## Ca5Cu2Ge5 (C2/m)
ML-r2SCAN meta-GGA results
plasma frequency: 3.16 eV

## I4/mmm ZrAl3(001) on P63mc CdSe(0001)A
ML-r2SCAN+rVV10 results
remark: this method failed a lab check
work of separation: 1.44 J/m²